Properties predicted by machine learning for possibly hypothetical materials

La2AlSe5 (C2/m), neutral Se vacancy (V_Se), Se-rich by ML-r²SCAN+rVV10 → formation energy 0.50 eV